Output of a DFT surrogate for known or invented materials (not calculations)

Q: What does ML-r²SCAN give for a solid solution of barium in ruthenium at a temperature of 650 K?
A: The free energy of segregation to grain boundaries is -1.91 eV.

Q: What does ML-r2SCAN+rVV10 give for C7H14ClNS2Sn (P-1)?
A: The hole mass is 7.5 m_e.

Task: estimate the ML-r2SCAN+rVV10 result for amorphous Ge28Te33Se39 (remark: a learned potential made the glass).
Answer: Young's modulus 17.5 GPa

Q: What does ML-r²SCAN give for C6H7AuN4 (P-1)?
A: The mean lattice thermal conductivity with one isotope of each element at 300 K by the Boltzmann equation in r2SCAN is 1.38 W/(m K).

Task: estimate the ML-r2SCAN+rVV10 result for the t-HfO2(100)/rock-salt nickel oxide (100) interface (remark: this method failed a lab check).
Answer: work of separation 1.63 J/m²

Task: estimate the ML-r²SCAN result for the (001) surface of Cu2ZnTiO4 (P2/m).
Answer: surface energy 0.80 J/m2

Task: estimate the ML-r²SCAN result for a dilute Sr dopant in bcc Ta.
Answer: heat of solution from its element 4.22 eV

Task: estimate the ML-r²SCAN result for Ni2 Pt1 Rh1 (I4/mmm).
Answer: plasma frequency 6.11 eV

Q: What does ML-r2SCAN+rVV10 with HSE06 band edges give for CuAu(101) on HfO2(210) (polar orthorhombic hafnia structure)?
A: The electron barrier is 2.97 eV.

Task: estimate the ML-r2SCAN+rVV10 with HSE06 band edges result for aluminum(111) bonded to scandium oxide (110).
Answer: electron barrier 1.45 eV

Task: estimate the ML-r2SCAN+rVV10 result for amorphous silicon sodium boron oxide (Na/(Si+Na+B) = 0.22, B/(Si+Na+B) = 0.06) (remark: a learned potential made the glass).
Answer: density 2.26 g/cm³

Task: estimate the ML-r2SCAN+rVV10 result for Ti2TaMo2 (I4/mmm).
Answer: bulk modulus 179 GPa

Q: What does ML-r2SCAN+U give for Ca1 Fe1 La1 O6 Te1 (Pc) (remark: without LO-TO splitting)?
A: The top optical phonon is 669 cm-1.

Q: What does ML-r2SCAN with HSE06 band edges give for Te vacancy in Cs2Sn2Te3 (I213) (in the growth that favours it most) (remark: further charges may be stable)?
A: The formation energy with Fermi level in mid gap is 1.22 eV.

Task: estimate the ML-r2SCAN+rVV10 with HSE06 band edges result for thallium(0001) bonded to magnesium orthosilicate (100).
Answer: electron barrier 3.16 eV

Task: estimate the ML model of a dielectric-dependent hybrid + spin-orbit coupling result for the Sr0.5Pb0.5SnO3/lanthanum scandate heterojunction, strained to KNbO3 (001) (remark: this method failed a lab check).
Answer: electron barrier from the first layer into the second 2.35 eV

Q: What does ML-r2SCAN+D3 give for amorphous Te-Se-As-Si (28 at.% Se, 21 at.% As and 7 at.% Si, balance Te) (remark: a learned potential made the glass)?
A: The predicted gap without tail states is 1.23 eV.

Q: What does ML-r²SCAN give for amorphous Fe58Sn31Cr11 (remark: a learned potential made the glass; the modulus is about 15% above a fully relaxed glass's)?
A: The Young's modulus is 84 GPa.

Task: estimate the ML-r²SCAN result for the (10-2) surface of Ag2ScRuO5 (P21/c).
Answer: surface energy 0.96 J/m2

Q: What does ML-r2SCAN+rVV10 give for C18H11N3O2 (P1)?
A: The mean electron mass is 6.3 m_e.

Task: estimate the ML-HSE06 result for F8 Hg2 Rb1 (P-1).
Answer: predicted band gap 0.67 eV

Task: estimate the ML-r2SCAN with hybrid band edges result for amorphous Al0.5Si0.5N1.17 on Si (remark: a learned potential made the glass; this method failed a lab check).
Answer: electron barrier 1.26 eV

Task: estimate the ML-r2SCAN+rVV10 result for Ba3 K1 Na3 Sb5 (Pm).
Answer: predicted band gap 0.00 eV

Q: What does ML-r2SCAN+rVV10 give for Ba1 H6 O16 Se4 (P-1) (remark: without LO-TO splitting)?
A: The top optical phonon is 3591 cm-1.

Q: What does ML-r²SCAN give for C15 Cr30 K1 O6 (Cm)?
A: The predicted band gap is 0.00 eV.

Task: estimate the ML-r²SCAN result for Ag1 Ca1 Ge1 Sr1 (F-43m).
Answer: predicted band gap 0.00 eV

Q: What does ML-r²SCAN give for a (001)-oriented TiSiH6C2O3 surface (P21)?
A: The ionization energy is 5.58 eV.

Task: estimate the ML-r2SCAN+U result for F5 Mg1 Sb1 (P21/c).
Answer: mean electron mass 1.05 m_e

Task: estimate the ML model of a dielectric-dependent hybrid + spin-orbit coupling result for the β-Al0.75Ga1.25O3/β-Al1.5In0.5O3 heterojunction, strained to β-Al1.25Ga0.75O3 (−201) (remark: this method failed a lab check).
Answer: electron barrier from the first layer into the second 0.27 eV

Task: estimate the ML-r²SCAN result for amorphous Fe-Co-B-Hf (37 at.% Co, 8 at.% B and 3 at.% Hf, balance Fe) (remark: a learned potential made the glass).
Answer: density 8.34 g/cm³

Task: estimate the ML-r²SCAN result for the ditantalum boride/AlGaAs2(001) contact.
Answer: interface energy 1.40 J/m²

Task: estimate the ML-r²SCAN result for a (0001)-oriented Al1 La3 Mg2 surface (P-3m1).
Answer: surface energy 0.95 J/m2